- Au3Bi2Cd3P2S13 in P1: ML-r2SCANh static relative permittivity 17
- C7H3AgN2O2S in P21/c: ML-r²SCAN static relative permittivity 5.5
- La2AlWO6 in C222: ML-r2SCAN+U and HSE06 static relative permittivity 23
- Ga2HfS14Y6Zr in P3: ML-r2SCAN and HSE06 static relative permittivity 22
- BaEuMgO6Ru in Pc: ML-r2SCAN and HSE06 static relative permittivity 22
- ZnMoO4 in P2/c: ML-r²SCAN static relative permittivity 20
- copper uranium oxide CuU3O10 in P-1: ML-r2SCAN, with HSE06's ε∞ static relative permittivity 14
- copper platinum titanium oxide Cu2PtTiO5 in Ima2: ML-r2SCAN+U, with HSE06's ε∞ static relative permittivity 21
- F13NO2W2 in P-1: ML-r2SCAN and r2SCAN+rVV10 static relative permittivity 4.4
- CuGa2O8Se2 in P-1: ML-r²SCAN static relative permittivity 8
- barium strontium tin sulfide BaSr3SnS5 in P-1: ML-r2SCAN+rVV10 static relative permittivity 21
- Cs2BiPuO6 in Fm-3m: ML-PBEsol+U static relative permittivity 39
- Cd2HgSSe2 in Cmc21: ML-r2SCAN and r2SCAN+rVV10 static relative permittivity 13
- BaSc2(V2O7)2 in P-1: ML-r²SCAN static relative permittivity 13
- AlP2S6Tl in P21: ML-r2SCAN and r2SCAN+rVV10 static relative permittivity 11
- Be2FNO2Si in P21/m: ML-r²SCAN static relative permittivity 5.8